Properties predicted by machine learning (not first-principles results):

Calculations on rhombohedral MnFeIn2O6 [R3m] with ML-r²SCAN+U yield a ΔH_f of -1.9 eV atom⁻¹.
With ML-r²SCAN+U+rVV10, we obtain for PbTcCl6 [C2/m] a m_h of 2.8 m₀.